Machine-learning estimates, not calculations

{"compound": "Pnnm FeAs2(101) on P63/mmc InGaO3(11-20)", "method": "ML-predicted r²SCAN+rVV10", "work of separation [J/m²]": 1.4}